Q: What does ML-r2SCAN on a learned potential's paths give for interstitial Cd diffusion in Al4CdAs4Se (R3m) (ion charge: 2, path: the easiest)?
A: The migration barrier is 0.42 eV.

Q: What does ML-r2SCAN on a learned potential's paths give for Ca migration by the interstitial mechanism in Ca3Al2Ga2 (Immm) (path: the easiest)?
A: The migration barrier is 0.22 eV.

Q: What does ML-r2SCAN on a learned potential's paths give for Pd vacancy diffusion in SnPd2Ca (Pmmn) (path: the easiest)?
A: The migration barrier is 0.89 eV.

Task: estimate the ML-HSE06 on a learned potential's paths result for La vacancy diffusion in lanthanum indium oxide (Pnma) (ion charge: 3, path: the easiest).
Answer: migration barrier 3.01 eV

Q: What does ML-r2SCAN on a learned potential's paths give for Tl migration by the vacancy mechanism in EuTl3 (Pm-3m) (path: the easiest)?
A: The migration barrier is 0.35 eV.

Task: estimate the ML-r2SCAN on a learned potential's paths result for Mo migration by the vacancy mechanism in WMoC (P31m) (path: the easiest).
Answer: migration barrier 2.74 eV

Q: What does ML-r2SCAN+U on a learned potential's paths give for O vacancy diffusion in perovskite lanthanum rhodium oxide (ion charge: -2, path: the easiest)?
A: The migration barrier is 1.17 eV.

Q: What does ML-r2SCAN on a learned potential's paths give for Ba vacancy diffusion in BaNbP2O8 (C2/m) (ion charge: 2, path: the easiest)?
A: The migration barrier is 1.77 eV.

Task: estimate the ML-HSE06 on a learned potential's paths result for Sr migration by the vacancy mechanism in SrGe2O5 (P-1) (charge: 2, path: the easiest).
Answer: migration barrier 3.21 eV

Q: What does ML-r2SCAN on a learned potential's paths give for Se vacancy diffusion in WMgCa2Se6 (P21/c) (ion charge: -2, path: the easiest)?
A: The migration barrier is 0.92 eV.

Task: estimate the ML-r2SCAN on a learned potential's paths result for interstitial Rh diffusion in ZnRhY (Cmcm) (path: the easiest).
Answer: migration barrier 0.76 eV

Task: estimate the ML-HSE06 on a learned potential's paths result for interstitial Ag diffusion in AgBSe2 (I-42d) (ion charge: 1, path: the easiest).
Answer: migration barrier 0.01 eV

Q: What does ML-r2SCAN on a learned potential's paths give for Mg migration by the vacancy mechanism in MgCu4Ni3O8 (Pmc21) (charge: 2, path: the easiest)?
A: The migration barrier is 1.49 eV.

Task: estimate the ML-r2SCAN+rVV10 on a learned potential's paths result for As migration by the vacancy mechanism in La3As4 (P2/c) (path: the easiest).
Answer: migration barrier 0.82 eV

Q: What does ML-HSE06 on a learned potential's paths give for Br vacancy diffusion in Nd3Si2O8Br (C2/c) (ion charge: -1, path: the easiest)?
A: The migration barrier is 1.21 eV.

Task: estimate the ML-r2SCAN on a learned potential's paths result for Sn vacancy diffusion in SnPt2Ca2 (Immm) (path: the easiest).
Answer: migration barrier 1.48 eV